These calculated values have been blurred a little, so none is exact

hexagonal lanthanum(III) oxide, aluminum-hydrogen pair (Al_La–H_i) / approximate HSE06 / binding energy (positive if they attract) (Fermi level at mid-gap): 1.1 eV
elemental silicon, tin-chlorine pair (Sn_Si–Cl_i) / approximate HSE06 / binding energy (positive if they attract) (between neutral defects): -0.07 eV
monoclinic hafnium dioxide [No. 14], calcium-nitrogen pair (Ca_Hf–N_O) / approximate HSE06 (remark: the host may rearrange around Ca_Hf–N_O(+4); Ca_Hf–N_O(+4) may not be converged; the host may rearrange around Ca_Hf(0)) / binding energy (positive if they attract) (Ca_Hf(0) + N_O(+4) → Ca_Hf–N_O(+4)): 1.79 eV
indium gallium zinc oxide [No. 10], nitrogen-zinc pair (N_O–Zn_Ga), ordered alloy / approximate HSE06 (remark: the host may rearrange around N_O–Zn_Ga(+2)) / transition level above valence band (+2/-1): 1.21 eV
gallium(III) arsenide, gallium-sulfur pair (Ga_As–S_As) / approximate HSE06 / binding energy (positive if they attract) (Fermi level at mid-gap): 0.48 eV
hafnium zirconate [No. 7], nitrogen-yttrium pair (N_O–Y_Zr), ordered alloy / approximate HSE06 (remark: the host may rearrange around N_O–Y_Zr(+4); N_O–Y_Zr(+4) may not be converged; the host may rearrange around N_O(+5); N_O(+5) may not be converged) / binding energy (positive if they attract) (N_O(+5) + Y_Zr(-1) → N_O–Y_Zr(+4)): 0.51 eV
wurtzite GaN [P63mc], In on Ga's site next to P on N's site / approximate HSE06 / binding energy (positive if they attract) (between neutral defects): -0.05 eV
4H-carborundum [No. 186], sulfur-oxygen pair (S_C–O_i) / approximate HSE06 (remark: S_C–O_i(+2) is lower with its parts further apart) / binding energy (positive if they attract) (Fermi level at the valence band's top): -0.38 eV
hexagonal boron nitride, migration of the iron interstitial, charge state 0, unpaired electrons: 2 / approximate r2SCAN / migration barrier (within the (0 0 1) plane): 0.39 eV
tetragonal stannous oxide, migration of the tantalum interstitial, charge state +2, unpaired electrons: 1 / approximate r2SCAN (remark: r2SCAN's barrier changed by +0.33 eV from the smaller supercell to the larger, so it may not be converged in the cell's size; In r2SCAN a form with the displaced host atom further from the guest, or the host further rearranged, lies up to 0.5 eV below the lowest compact form) / migration barrier (within the (0 0 1) plane): 1.71 eV
cubic diamond (carbon), oxygen-vacancy pair (O_C–V_C) / approximate HSE06 / binding energy (positive if they attract) (O_C(0) + v_C(0) → O_C–v_C(0)): 5.33 eV
magnesia, migration of the fluorine interstitial, charge state -1 / approximate r2SCAN / migration barrier (in all three dimensions): 0.45 eV